ML estimates for known or invented materials (not calculations)

[ML-r2SCAN+rVV10] Eu3Al2As4 in C2/c, (201) surface: surface energy = 0.8 J/m2
[ML-r2SCAN+rVV10 with HSE06 band edges] 1L-BiOCl/NiAl(110) (remark: this method failed a lab check): electron barrier = 0.0 eV
[ML-r2SCAN meta-GGA] a-ZrO₂-TiO₂-HfO₂ (28 mol% TiO₂ and 17 mol% HfO₂, balance ZrO₂) (remark: a learned potential made the glass): static dielectric constant = 24
[ML-DFT (PBEsol)] triclinic Gd₁₂Al₂In₃CoRh₃ in P1, triclinic: bulk modulus = 63 GPa
[ML-HSE06 + spin-orbit coupling] interface of AlGaAs (Al fraction 0.625) with InAlP (In fraction 0.375) grown on GaAs(001) (remark: this method failed a lab check): electron barrier from the first layer into the second = -0.3 eV
[ML-r2SCAN+rVV10] orthorhombic LaTh₂As₃Te in P2₁2₁2₁, orthorhombic: estimated band gap = 0.4 eV
[ML-r2SCAN meta-GGA] monoclinic Ge₂P₂Se₆ in P2₁/c, monoclinic: hole mass = 1.1 m_e
[an ML model of a dielectric-dependent hybrid + spin-orbit coupling] Sr0.5Ca0.5TiO3/SrHf0.25Ge0.75O3 on LaAl0.75Sc0.25O3(001) (remark: this method failed a lab check): hole barrier from the first layer into the second = 0.3 eV
[ML-r2SCAN meta-GGA] monoclinic CaBAsO₅ in C2/c, monoclinic: electronic permittivity by r2SCAN = 3.4
[ML-r2SCAN meta-GGA] crystalline V₃NbC₄ on top of HfSiO₄ (remark: a learned potential made the glass): unrelaxed work of separation = 0.8 J/m²
[an ML model of a dielectric-dependent hybrid + spin-orbit coupling] interface of SrZr₀.₅Ti₀.₅O₃ with Ba₀.₅Pb₀.₅TiO₃ grown on KTaO₃(001) (remark: this method failed a lab check): hole barrier from the first layer into the second = -1.1 eV
[ML-r2SCAN meta-GGA] trigonal Ti₄Ni₂GeO in P3̄m1, trigonal: bulk modulus = 171 GPa